A fitted model's guesses (not simulated directly):

Au (110)/1L-MoTe2 contact / ML-r2SCAN+rVV10 with HSE06 band edges (remark: this method failed a lab check) / n-type SBH 0.5 eV
Sb (01-12)/1L-MoS2 contact / ML-r2SCAN+rVV10 with HSE06 band edges (remark: this method failed a lab check) / n-type SBH 0.3 eV
ZrSiTe/1L-SnSe2 contact / ML-r2SCAN+rVV10 with HSE06 band edges (remark: this method failed a lab check) / n-type SBH 0.2 eV
MoSi2 (110)/1L-Sb2Te3 contact / ML-r2SCAN+rVV10 with HSE06 band edges (remark: this method failed a lab check) / n-type SBH -0.2 eV
AuIn2 (111)/1L-MoSe2 contact / ML-r2SCAN+rVV10 with HSE06 band edges (remark: this method failed a lab check) / n-type SBH 0.6 eV
CoSi2 (111)/1L-SnO contact / ML-r2SCAN+rVV10 with HSE06 band edges (remark: this method failed a lab check) / n-type SBH 1.6 eV
monolayer SnS on TiN(100) / ML-r2SCAN+rVV10 with HSE06 band edges (remark: this method failed a lab check) / n-type SBH 0.3 eV
monolayer MoSSe (Se side down) on RhTe2 / ML-r2SCAN+rVV10 with HSE06 band edges (remark: this method failed a lab check) / n-type SBH 1.2 eV